Estimates for ideal, clean interfaces

formula & functional & work of interfacial separation [J/m^2] \\
\hline
LaSeF(0001) [P6$_3$/mmc]/Cs$_2$TeCl$_6$(111) [Fm$\bar{3}$m] junction & ML-r2SCAN+rVV10 & 0.31 \\